# Neural-network predictions for known or invented materials

1. Al$_{0.625}$Ga$_{0.375}$As$_{0.3125}$P$_{0.6875}$/Si, strained to Ge (110): ML-HSE06 + spin-orbit coupling (remark: this method failed a lab check) band offset CBM(Si) − CBM(Al$_{0.625}$Ga$_{0.375}$As$_{0.3125}$P$_{0.6875}$) -0.44 eV
2. In$_{0.1875}$Al$_{0.125}$Ga$_{0.6875}$As/CdMgS (Cd content 25%), strained to GaAs (001): ML-HSE06 + spin-orbit coupling (remark: this method failed a lab check) band offset CBM(Cd$_{0.25}$Mg$_{0.75}$S) − CBM(In$_{0.1875}$Al$_{0.125}$Ga$_{0.6875}$As) 0.23 eV
3. Zn$_{0.875}$Mg$_{0.125}$S$_{0.6875}$Se$_{0.25}$Te$_{0.0625}$/InGaSb (In content 31.25%), strained to In$_{0.3125}$Ga$_{0.6875}$As (001): ML-HSE06 + spin-orbit coupling (remark: this method failed a lab check) band offset CBM(In$_{0.3125}$Ga$_{0.6875}$Sb) − CBM(Zn$_{0.875}$Mg$_{0.125}$S$_{0.6875}$Se$_{0.25}$Te$_{0.0625}$) -0.05 eV
4. AlGaSb (Al content 12.5%)/In$_{0.625}$Al$_{0.375}$As$_{0.6875}$Sb$_{0.3125}$, strained to GaSb (001): ML-HSE06 + spin-orbit coupling (remark: this method failed a lab check) band offset CBM(In$_{0.625}$Al$_{0.375}$As$_{0.6875}$Sb$_{0.3125}$) − CBM(Al$_{0.125}$Ga$_{0.875}$Sb) -0.42 eV